These calculated values have been blurred a little, so none is exact

At the approximate DFT-HSE06 level, the (Ga$_{Al}$–H$_{i}$) defect complex in corundum (Al$_{2}$O$_{3}$) (remark: some electrons of Ga_Al–H_i(-2) may be the host's own) shows an association energy (positive means attraction) for (Ga$_{Al}$-H$_{i}$)[2−] formed from Ga$_{Al}$[−] + H$_{i}$[−] of 0.26 eV.